formula	symmetry	system	method	remark	result
FeCa3KSiO7	No. 43	Pt dopant on a Fe site (Pt_Fe), in the growth that favours it most	ML-r2SCAN with HSE06 band edges	further charges may be stable	formation energy ΔE_f with the Fermi level at the center of the bandgap 1.72 eV
Ru3Ag11USr6O22	No. 2	-	ML-r²SCAN	without LO-TO splitting	highest Γ-point phonon frequency 704 cm-1
ZrSi2O6	No. 162	-	ML-r²SCAN	-	CBM effective mass 1.94 m_e
fcc palladium (110)/hexagonal zinc oxide (10-10) interface	-	-	ML-r2SCAN+rVV10 with HSE06 band edges	this method failed a lab check	n-type barrier height 0.52 eV
(001) Zr3HfC2 surface	No. 12	-	ML-r²SCAN	-	WF 3.99 eV
Co2LaAs3	No. 59	La diffusion via vacancies, path: the easiest	ML-r2SCAN+rVV10 on a learned potential's paths	-	activation barrier for hopping 2.40 eV
ZrPr2O5	No. 62	-	ML-r²SCAN	-	r2SCAN-BTE orientationally averaged lattice thermal conductivity at 300 K in the isotopically pure limit 5.1 W/(m·K)
NaZnSb (sodium zinc antimonide)	No. 187	-	ML-r²SCAN	-	bulk modulus B_0 34.1 GPa
NiLa3SiS7	No. 1	P dopant on a S site (P_S)	an ML model of the study of a defect (r2SCAN, against HSE06's band edges)	further charges may be stable	defect formation energy (DFE) with E_F at the center of the band gap, under defect-favoring growth conditions 1.13 eV
NdGaS3	Pna21	(010) surface, from the bulk band edges	ML-HSE	4f levels left out	ionization energy 7.10 eV
(101) Mo2CuBiO8 surface	No. 2	from the bulk band edges	ML-r²SCAN	-	ionization energy 5.72 eV
Mn3Fe3Sc4Ga2O18	Cm	-	ML-r2SCAN+U, with HSE06's ε∞	-	ε(0) 15.5